formula & symmetry & method & remark & result \\
\hline
1L ZrSe2 on a Bi(0001) electrode & - & ML-r2SCAN+rVV10 & - & work per unit area to rigidly separate the interface 0.33 J m⁻² \\
C2O6Zr & P2_1/c, monoclinic & ML-HSE06 hybrid DFT & - & high-frequency dielectric constant ε∞ 3.03 \\
junction between LaLuO3 and LaScO3 grown on BaHf0.75Ge0.25O3(001) & - & an ML model of a dielectric-dependent hybrid + SOC & this method failed a lab check & conduction band offset Ec(LaScO3) − Ec(LaLuO3) -0.83 eV \\
CGeRe2(111) slab & P-43m, cubic & ML-RPBE & - & N adsorption energy (RPBE) -0.78 eV \\